Surrogate-model predictions

| Formula | Space group | Case | Method | Remark | Result |
|---|---|---|---|---|---|
| HfO2 | Pca21 | Be on Hf's site next to Lu on Hf's site | surrogate HSE06 hybrid DFT | shallow levels aren't counted | trap level Et − Ev (0/−) 1.07 eV |
| sapphire (Al2O3) | - | Si-La pair (SiO–LaAl) | ML-HSE06 hybrid DFT | - | Eb (positive if bound) for La_Al^0 + Si_O^6+ → (La_Al–Si_O)^6+ 2.15 eV |
| CdTe | - | Re-Be pair (ReCd–BeCd) | ML-estimated HSE06 hybrid DFT | - | Eb (positive if bound) for Fermi level at the valence band maximum 0.05 eV |
| diamond (C) | - | Sn-Cl pair (SnC–ClC) | ML-estimated HSE06 hybrid DFT | - | Eb (positive if bound) for Cl_C^2- + Sn_C^0 → (Cl_C–Sn_C)^2- 2.97 eV |
| zinc-blende InP | F-43m | B on In's site next to F on P's site | ML-estimated HSE06 hybrid DFT | shallow levels aren't counted | trap level Et − Ev (2+/0) 0.98 eV |
| 3C-SiC | F-43m | Co-Al pair (Co_i–Al_Si) | ML-estimated HSE06 hybrid DFT | - | Eb (positive if bound) for neutral pair from neutral constituents 2.69 eV |
| AlN | - | Sn-Be pair (SnAl–BeAl) | ML-HSE06 hybrid DFT | - | Eb (positive if bound) for neutral pair from neutral constituents 4.39 eV |
| m-ZrO2 | - | H-Re pair (H_i–Re_Zr) | ML-predicted HSE06 hybrid DFT | - | Eb (positive if bound) for Re_Zr^2+ + H_i^+ → (Re_Zr–H_i)^3+ -0.22 eV |
| Si | - | Se diffusing interstitially, 2+ charge state | ML-HSE06 hybrid DFT | - | migration barrier 1.75 eV |
| β-Ga2O3 | - | K-Fe pair (K_i–Fe_Ga) | ML-HSE06 hybrid DFT | - | Eb (positive if bound) for Fe_Ga^- + K_i^+ → (Fe_Ga–K_i)^0 0.7 eV |
| Ge | - | Fe-Bi pair (Fe_i–Bi_Ge) | surrogate HSE06 hybrid DFT | - | Eb (positive if bound) for Bi_Ge^+ + Fe_i^+ → (Bi_Ge–Fe_i)^2+ -0.25 eV |
| HfZrO4 | Pc | vacancy-Mn pair (VO–MnZr), compositionally ordered alloy | ML-HSE06 hybrid DFT | - | Eb (positive if bound) for Mn_Zr^2+ + V_O^2+ → (Mn_Zr–V_O)^4+ 0.17 eV |
| ZrN | Fm-3m | diffusion of the Nb_N-V_N complex, rock-salt | ML-r2SCAN meta-GGA | - | migration barrier 3.9 eV |
| β-Si3N4 | - | C-B pair (CN–BSi) | surrogate HSE06 hybrid DFT | shallow levels aren't counted | trap level Et − Ev (0/−) 2.46 eV |
| α-SnO | P4/nmm | C on O's site next to I on O's site | ML-HSE06 hybrid DFT | - | Eb (positive if bound) for Fermi level in the middle of the gap 0.57 eV |
| SrTiO3 | I4/mcm | Ba migration by the interstitial mechanism, tetragonal, charge +2 | ML-predicted HSE06 hybrid DFT | - | migration barrier 1.6 eV |